| Crystal | Symmetry | Case | Theory | Em [eV] |
|---|---|---|---|---|
| tin cadmium telluride (SnCd7Te8) | F-43m, No. 216 | Cd diffusion via vacancies, ion charge: 2, path: the easiest | ML-HSE06 on a learned potential's paths | 1.0 |
| sodium metaphosphate | R3c, No. 161 | Na diffusion via vacancies, ion charge: 1, path: the easiest | ML-r2SCAN on a learned potential's paths | 0.6 |
| MgCu2As2PbS6 | Pmn21 | Pb migration by the interstitial mechanism, charge: 1, path: the easiest | ML-HSE06 on a learned potential's paths | 0.5 |
| AsCdGePSn | I4_1md, No. 109 | P hopping between interstitial positions, path: the easiest | ML-r2SCAN+rVV10 on a learned potential's paths | 0.5 |
| lanthanum gadolinium titanium oxide (LaGdTi2O7) | C2/c, No. 15 | O diffusion via vacancies, ion charge: -2, path: the easiest | ML-HSE06 on a learned potential's paths | 0.4 |
| scandium monophosphide | F-43m, No. 216 | P hopping between interstitial positions, path: the easiest | ML-r2SCAN+rVV10 on a learned potential's paths | 0.8 |
| molybdenum phosphide (Mo3P2) | R-3m, No. 166 | P hopping between interstitial positions, path: the easiest | ML-r2SCAN on a learned potential's paths | 1.3 |
| BO4V | I4_1/a, No. 88 | B diffusion via vacancies, ion charge: 3, path: the easiest | ML-HSE06 on a learned potential's paths | 2.2 |